| compound | method | remark | ΔE_c (second layer relative to the first layer) [eV] |
|---|---|---|---|
| bismuth scandate–Ag0.5K0.5TaO3 heterointerface, strained to GdScO3 (001) | an ML model of a dielectric-dependent hybrid + SOC | this method failed a lab check | -0.59 |